Predictions of a model fitted to DFT for materials that may not exist (not calculations):

| Crystal | Symmetry | System | Functional | Formation energy [eV] |
|---|---|---|---|---|
| Cd2Si(P2O7)2 | C2/c | neutral vacant phosphorus site (Va_P), phosphorus-rich environment | ML-r2SCAN meta-GGA | 11.8 |